Surrogate-model predictions

Q: What does ML-estimated r2SCAN give for diffusing Ti interstitials, q = 0 in InGaAs2 (ordered zinc-blende)?
A: The long-range migration barrier is 0.86 eV.